Machine-learning estimates for known or invented materials (not simulated directly):

compound	space group	case	theory	remark	result
zinc blende-type BN(110) covered by CuPd(110)	-	-	ML-r2SCAN+rVV10	this method failed a lab check	work of separation 1.59 J/m²
monoclinic Ta2OCl8	C2/c	H_{i}	an ML model of the study of a defect (r2SCAN+rVV10, against HSE06's band edges)	further charges may be stable	defect's formation energy in mid-gap, under the growth that favours it 0.46 eV